| Formula | Functional | Remark | Work of separation [J/m²] |
|---|---|---|---|
| RuAl(110) on TaN-ended TaN(10−11) (tungsten carbide structure) | ML-r2SCAN+rVV10 | this method failed a lab check | 3.67 |